# Values estimated by a neural network for known or invented materials

1. amorphous Zn43Se32B25 oxide: ML-r2SCAN+rVV10 (remark: a learned potential made the glass) density 4.31 g/cm³